Machine-learning estimates, not calculations

SiC (P63mc), Ni migration by the vacancy mechanism, 4H, on Si's site, paired with a vacancy of Si, charge -2 | ML-HSE06 | hopping barrier for long-range diffusion: 3.58 eV
zinc-blende ZnTe, +2 state of S(Te) diffusing via V(Te) | estimated r2SCAN | migration barrier: 1.47 eV
HfO2 (P21/c), Ti migration by the interstitial mechanism, monoclinic, charge 0 | ML-r2SCAN | long-range migration barrier: 2.73 eV
monoclinic ZrO2, Mo in interstitial configuration in the +1 charge state | ML-predicted r2SCAN | long-range migration barrier: 2.82 eV
Sc2O3, B interstitial in the +1 charge state, bixbyite | estimated HSE06 | diffusion barrier: 1.77 eV